* In2LaF6 in C2/m, no. 12: ML-r2SCAN+SOC energy separation of the spin-split valence bands 0.00 meV
* Zn2CrTa2O8 in P-1, no. 2: ML-r2SCAN+U energy offset ΔE to the next same-spin valence band 1.073 eV